Estimated by a model fitted to DFT

Within estimated r2SCAN+rVV10, PrHg (111) [Pm-3m] on top of CaSnO3 (0001) [R-3] (remark: this method failed a lab check: work of separation) is found to have a work of separation of 1.8 J/m².

the Rh (111)–BaO (001) interface was studied in estimated r2SCAN+rVV10 (remark: this method failed a lab check: a work of adhesion's change between two substrates), where its work of separation equals 1.13 J/m².

Within estimated r2SCAN+rVV10, Pt (100) [Fm-3m] on top of YbHg (100) [Pm-3m] is found to have a work of separation of 4.42 J/m².

FeRh (100) [Pm-3m] on top of TiS2 (0001) [P-3m1] was studied in estimated r2SCAN+rVV10 (remark: this method failed a lab check: work of separation), where its work of separation equals 2.68 J/m².

P4/mmm BaNb7O9(001) on Pmmn Cu3Al(021) was studied in estimated r2SCAN+rVV10, where its work of separation equals 1.39 J/m².

Within estimated r2SCAN+rVV10, Rh (111) [Fm-3m] on top of MgPd (111) [Pm-3m] is found to have a work of separation of 3.35 J/m².

Within estimated r2SCAN+rVV10, TiTc (110) [Pm-3m] on top of ScPt (110) [Pm-3m] is found to have a work of separation of 3.38 J/m².

ZrNi3 (10-11) [P63/mmc] on top of GaN (10-10) [P63mc] was studied in estimated r2SCAN+rVV10 (remark: this method failed a lab check: work of separation), where its work of separation equals 2.78 J/m².

TiB2 (10-12) [P6/mmm] on top of TiS2 (0001) [P-3m1] was studied in estimated r2SCAN+rVV10 (remark: this method failed a lab check: work of separation), where its work of separation equals 2.04 J/m².

MnSb (10-10) [P63/mmc] on top of AgCuS (010) [Cmcm] was studied in estimated r2SCAN+rVV10 (remark: this method failed a lab check: work of separation), where its work of separation equals 1.01 J/m².

the Nb (110)–Li2O (110) interface was studied in estimated r2SCAN+rVV10 (remark: this method failed a lab check: a work of adhesion's change between two substrates), where its work of separation equals 1.71 J/m².

Within estimated r2SCAN+rVV10, Cmcm TaB(010) on Cmcm Nb2B3(010) is found to have a work of separation of 7.47 J/m².

LaGa2 (10-11) [P6/mmm] on top of Sn (101) [I41/amd] was studied in estimated r2SCAN+rVV10, where its work of separation equals 1.64 J/m².

Within estimated r2SCAN+rVV10, Pt6Si5 (001) [P21/m] on top of Ba2BiSbO6 (01-12) [R-3] (remark: this method failed a lab check: work of separation) is found to have a work of separation of 1.47 J/m².

NbP (101) [I41md] on top of ZnCl2 (110) [Pna21] was studied in estimated r2SCAN+rVV10 (remark: this method failed a lab check: work of separation), where its work of separation equals 1.23 J/m².

Ba2ZnBi2 (010) [Ibam] on top of CaWO4 (001) [I41/a] was studied in estimated r2SCAN+rVV10, where its work of separation equals 0.67 J/m².

CoGe (100) [C2/m] on top of CdAs2 (110) [I4122] was studied in estimated r2SCAN+rVV10 (remark: this method failed a lab check: work of separation), where its work of separation equals 1.48 J/m².

TlI (010) [Cmcm] on top of BaAl2O4 (10-10) [P6322] was studied in estimated r2SCAN+rVV10, where its work of separation equals 0.94 J/m².

HoHg (110) [Pm-3m] on top of InGaN2 (010) [Pmc21] [wurtzite (10-10)] was studied in estimated r2SCAN+rVV10 (remark: this method failed a lab check: work of separation), where its work of separation equals 2.8 J/m².

Li2S (111) [Fm-3m] on top of CdAs2O6 (10-10) [P-31m] was studied in estimated r2SCAN+rVV10, where its work of separation equals 1.02 J/m².

LuPd (110) [Pm-3m] on top of Zn2PN3 (100) [Cmc21] was studied in estimated r2SCAN+rVV10 (remark: this method failed a lab check: work of separation), where its work of separation equals 1.93 J/m².

P-6m2 MoP(10-10) on P-6m2 WC(10-10) was studied in estimated r2SCAN+rVV10, where its work of separation equals 2.53 J/m².

YNi2 (111) [Fd-3m] on top of PdAs2 (100) [Pa-3] was studied in estimated r2SCAN+rVV10, where its work of separation equals 3.06 J/m².

Within estimated r2SCAN+rVV10, the Ir (001)–tungsten carbide-structured TaN (10−10) interface (remark: this method has passed no lab check, and failed one on pairs that react) is found to have a work of separation of 3.15 J/m².